Surrogate-model predictions

Within ML-DFT-HSE06, the Li_i–Si_C pair in 4H-SiC (remark: shallow levels aren't counted) is found to have a charge-state transition level (+/-) referenced to the VBM of 3.02 eV.